| Compound | Symmetry | Method | Predicted least direct gap slope with log volume [eV] |
|---|---|---|---|
| O₆Y₃Zr | R3̄ | ML-r²SCAN | 0.1 |